Calculated results with some random noise added

At the approximate HSE06 hybrid DFT level, La on Hf's site next to Sc on Hf's site in HfO2 (Pca21) shows a binding energy E$_b$ (positive means attraction) for (La$_{\mathrm{Hf}}$–Sc$_{\mathrm{Hf}}$)′′ from La$_{\mathrm{Hf}}$′ + Sc$_{\mathrm{Hf}}$′ of -0.19 eV.

At the approximate HSE06 hybrid DFT level, the Fe–Li complex (FeGa–LiGa) in gallium nitride (GaN) shows a binding energy E$_b$ (positive means attraction) for (Fe$_{\mathrm{Ga}}$–Li$_{\mathrm{Ga}}$)$^{•}$ from Fe$_{\mathrm{Ga}}^{×}$ + Li$_{\mathrm{Ga}}^{•}$ of 0.77 eV.

According to approximate HSE06 hybrid DFT, the Zn–Zn complex (ZnSi–ZnSi) in silicon (Si) has a binding energy E$_b$ (positive means attraction) for (Zn$_{\mathrm{Si}}$–Zn$_{\mathrm{Si}}$)$^{×}$ from Zn$_{\mathrm{Si}}^{×}$ + Zn$_{\mathrm{Si}}^{×}$ of 1.86 eV.

According to approximate HSE06 hybrid DFT, La on Hf's site next to Sc on Hf's site in HfZrO4 (Pc) (an ordered alloy) (remark: the host may rearrange around La_Hf–Sc_Hf(+2); the host may rearrange around La_Hf(+1); the host may rearrange around Sc_Hf(+1)) has a binding energy E$_b$ (positive means attraction) for (La$_{\mathrm{Hf}}$–Sc$_{\mathrm{Hf}}$)$^{••}$ from La$_{\mathrm{Hf}}^{•}$ + Sc$_{\mathrm{Hf}}^{•}$ of 1.1 eV.